Approximate values from a learned model for real and hypothetical materials (not calculations):

[ML-r²SCAN+SOC] scheelite-type NaBiMo2O8 (No. 82): conduction-electron spin splitting = 127 meV
[ML-r²SCAN+SOC] Tl2TeBr2Cl4 (Pm): conduction-electron spin splitting = 31 meV
[ML-r²SCAN+SOC] Br2 F12 Sr7 (No. 174): conduction-electron spin splitting = 0 meV
[ML-r²SCAN+SOC] F5 Rb2 Zn1 (No. 123): conduction-electron spin splitting = 0 meV
[ML-r²SCAN+SOC] Nb1 O12 P3 Sn1 (No. 161): conduction-electron spin splitting = 0 meV
[ML-r²SCAN+SOC] CaInH5 (P21): conduction-electron spin splitting = 0 meV
[ML-r²SCAN+SOC] Cu1 O3 Ti1 (No. 148): conduction-electron spin splitting = 0 meV
[ML-r²SCAN+SOC] ordered Hg0.5Zn0.5S (No. 31): conduction-electron spin splitting = 0 meV
[ML-r²SCAN+SOC] TlIF4 (C2/c): conduction-electron spin splitting = 0 meV
[ML-r²SCAN+SOC] La1 O3 Sm1 (No. 11): conduction-electron spin splitting = 0 meV
[ML-r²SCAN+SOC] Fr6O(VO4)Br (F-43m): conduction-electron spin splitting = 0 meV
[ML-r²SCAN+SOC] Al1 Be15 O28 Sb5 (No. 12): conduction-electron spin splitting = 0 meV
[ML-r²SCAN+SOC] Ba1 Li2 S4 Sn1 (No. 161): conduction-electron spin splitting = 0 meV
[ML-r²SCAN+SOC] Ga1 S3 Si1 (No. 162): conduction-electron spin splitting = 0 meV
[ML-r²SCAN+SOC] Ag2 Al1 S4 Sb1 Te2 Y2 (No. 2): conduction-electron spin splitting = 0 meV
[ML-r²SCAN+SOC] O5 Si1 Ti1 Zn1 (No. 15): conduction-electron spin splitting = 0 meV